Within ML-r²SCAN+rVV10, cubic S3Ti8 (F-43m) is found to have a free-carrier plasma frequency of 1.3 eV.
cubic Mo4ScW (F-43m) was studied in ML-DFT-r2SCAN, where its free-carrier plasma frequency equals 5.4 eV.